Output of a DFT surrogate for materials that may not exist (not simulated directly):

ML-r2SCAN+rVV10 run on Mg3Fe2O5Br2 in bilayer form (remark: this method failed a lab check) finished: work of separation = 0.28 J/m²
ML-r2SCAN+rVV10 run on PdNBr in bilayer form (remark: this method failed a lab check) finished: work of separation = 0.27 J/m²
ML-r2SCAN+rVV10 run on CeTe3 in bilayer form (remark: this method failed a lab check) finished: work of separation = 0.37 J/m²
ML-r2SCAN+rVV10 run on Ni(OH)2 in bilayer form (remark: this method failed a lab check) finished: work of separation = 0.64 J/m²
ML-r2SCAN+rVV10 run on bilayer NbNi2Te3 (remark: this method failed a lab check) finished: work of separation = 0.36 J/m²
ML-r2SCAN+rVV10 run on ZnI2 in bilayer form (remark: this method failed a lab check) finished: work of separation = 0.19 J/m²
ML-r2SCAN+rVV10 run on SnPO3F in bilayer form (remark: this method failed a lab check) finished: work of separation = 0.31 J/m²
ML-r2SCAN+rVV10 run on Pd6AgTe6 in bilayer form (remark: this method failed a lab check) finished: work of separation = 0.66 J/m²
ML-r2SCAN+rVV10 run on TiNbI4 in bilayer form (remark: this method failed a lab check) finished: work of separation = 0.23 J/m²
ML-r2SCAN+rVV10 run on Ca(OH)2 in bilayer form (remark: this method failed a lab check) finished: work of separation = 0.46 J/m²
ML-r2SCAN+rVV10 run on ThS3 in bilayer form (remark: this method failed a lab check) finished: work of separation = 0.28 J/m²
ML-r2SCAN+rVV10 run on bilayer NiS2 (remark: this method failed a lab check) finished: work of separation = 0.45 J/m²